All values below are estimates from a machine-learned model of what the named method would give, not calculations or measurements. Some random noise has been added.

Result for one palladium atom in an interstitial position sitting between the CaGe2 film and the Si(111) surface (remark: an idealized interface), ML-predicted r2SCAN meta-GGA level, interfacial dopant segregation energy: -0.94 eV.
In this work, the work of separation (relaxed separated slabs minus the joined interface, per unit area, with the impurity on its preferred side) for the Co(0001)/bixbyite-type Y2O3(110) interface after the addition of 6.3e14 atoms/cm² of fluorine (remark: this method failed a lab check: a work of adhesion's change between two substrates) at the ML-predicted r2SCAN+rVV10 level is about 1.4 J m-2.
ML-predicted r2SCAN meta-GGA | an interface between Mg and SiGe(110) containing an extra sulfur atom between lattice sites (remark: an idealized interface) | interface segregation energy | -4.20 eV
ML-predicted HSE06 hybrid DFT predicts the E_b (positive means attraction) for neutral defects for Te_F-N_i in cubic CaF2 to be 3.7 eV.
Our ML-predicted HSE06 hybrid DFT estimate of the E$_{bind}$ for neutral pair from neutral constituents (positive means attraction) for Te on S's site next to vanadium on W's site in 2H-WS2 (P63/mmc) is 0.3 eV.
For the interfacial work of separation for HfO2(101) (tetragonal zirconia type) coated with Ta(110), with 4.5 atoms of titanium per square nanometre at the boundary (remark: not checked against measurements), the ML-predicted r2SCAN meta-GGA value is about 1.1 J m-2.
The entry for nickel at an interstitial site bound to a vacant site bordered by three Mg in substitutional positions in diamond-cubic Ge records the ML-predicted HSE06 hybrid DFT sequential binding energy (energy with which the preformed neutral cluster holds one further neutral interstitial) as 1.8 eV.
For a Ca substitutional neighboring a Ga substitutional (CaGe–GaGe) in diamond-cubic Ge, the ML-predicted HSE06 hybrid DFT association energy for neutral defects (energy cost of separating the pair) is about 0.5 eV.
In ML-predicted HSE06 hybrid DFT, the E$_b$ for neutral pair from neutral constituents (positive if bound) associated with H on a lattice site adjacent to an interstitial Mn atom in diamond cubic Si is 2.5 eV.
For a Li interstitial defect neighboring H replacing S (Li_i–H_S) in 2H-MoS2 (P63/mmc), the ML-predicted HSE06 hybrid DFT binding energy of the complex for neutral pair from neutral constituents (energy released on pairing) is 0.98 eV.
With the ML-predicted r2SCAN meta-GGA functional, the separation energy per unit area (after relaxation, impurity kept on the side that minimizes the energy) for the Cu3Au(111)/ZrO2(101) (tetragonal zirconia type) interface after the addition of 8.1 atoms/nm² of chlorine (remark: not checked against measurements) works out to 0.1 J m-2.
The entry for molybdenum at an interstitial site at the interface between NiSi2 and Si(110) (remark: an idealized interface) records the ML-predicted r2SCAN meta-GGA segregation energy (energy change on moving the dopant from inside the semiconductor to its most stable interface site) as -2.5 eV.
